compound	space group	theory	remark	result
VRe3S2	P63/mmc	ML-DFT-PBEsol	-	bulk modulus 135 GPa
Zr3Si on an amorphous SiO2 substrate	-	ML-DFT-r2SCAN	a learned potential made the glass; this method failed a lab check	metal gate effective work function 3.70 eV
BN(0001) (layered boron nitride structure) with a Ti(0001) overlayer	-	ML-r2SCAN+rVV10 with HSE06 band edges	-	n-type barrier height 2.60 eV
KNa5AlAs3	P-1	ML-DFT-HSE06	-	predicted Eg 1.20 eV
a-Ge23Se62Te15	-	an ML model of a learned potential	-	volumetric mass density 4.23 g/cm^3
Ni2PtS4	Imma	ML-DFT-r2SCAN	-	bulk modulus 103 GPa
MnTiWO6(10-10)	P-31c	ML-DFT-r2SCAN	-	surface energy σ 1.05 J/m²
Ti-terminated CaTiO3(010) (orthorhombic perovskite structure) with a Zn(0001) overlayer	-	ML-r2SCAN+rVV10 with HSE06 band edges	-	n-type barrier height 0.36 eV